{"compound": "a-Ta0.73W0.16B0.11", "method": "ML-r2SCAN", "remark": "a learned potential made the glass", "mean coordination": 12.4}
{"compound": "amorphous Sr30Ta8Te62", "method": "ML-r2SCAN+rVV10", "remark": "a learned potential made the glass", "mean coordination": 4.9}
{"compound": "amorphous Co81Si19 at 3.115 g/cm³", "method": "ML-r2SCAN+rVV10", "remark": "a learned potential made the glass; the potential biases the coordination", "mean coordination": 10.0}
{"compound": "a-Fe0.64Al0.2Zr0.16", "method": "ML-r2SCAN", "remark": "a learned potential made the glass", "mean coordination": 12.4}
{"compound": "amorphous Fe38B30P21Nb11", "method": "ML-r2SCAN", "remark": "a learned potential made the glass", "mean coordination": 10.1}
{"compound": "amorphous Sb15Ge19Se52Te14", "method": "ML-r2SCAN+rVV10", "remark": "a learned potential made the glass", "mean coordination": 2.6}
{"compound": "amorphous W43Ta50Ir7", "method": "ML-r2SCAN", "remark": "a learned potential made the glass", "mean coordination": 12.8}
{"compound": "non-crystalline Ag0.04Ge0.16Te0.8", "method": "ML-r2SCAN+rVV10", "remark": "a learned potential made the glass", "mean coordination": 2.7}
{"compound": "non-crystalline Bi0.29As0.62S0.09", "method": "ML-r2SCAN+rVV10", "remark": "a learned potential made the glass", "mean coordination": 3.5}
{"compound": "non-crystalline Ge0.19Sb0.16Te0.28S0.37", "method": "ML-r2SCAN+rVV10", "remark": "a learned potential made the glass", "mean coordination": 2.6}
{"compound": "non-crystalline Cr0.47Sb0.34Se0.19", "method": "ML-r2SCAN+rVV10", "remark": "a learned potential made the glass", "mean coordination": 6.6}
{"compound": "amorphous Ni61N30P9", "method": "ML-r2SCAN", "remark": "a learned potential made the glass", "mean coordination": 8.5}
{"compound": "a-Ti0.34Co0.28Hf0.14P0.24", "method": "ML-r2SCAN", "remark": "a learned potential made the glass", "mean coordination": 11.7}
{"compound": "non-crystalline Ga0.37Ge0.06Si0.1Te0.47", "method": "ML-r2SCAN+rVV10", "remark": "a learned potential made the glass", "mean coordination": 3.3}
{"compound": "a-Li0.76Zn0.24", "method": "ML-r2SCAN", "remark": "a learned potential made the glass", "mean coordination": 10.7}
{"compound": "non-crystalline As0.46Te0.09Se0.45", "method": "ML-r2SCAN+rVV10", "remark": "a learned potential made the glass", "mean coordination": 2.5}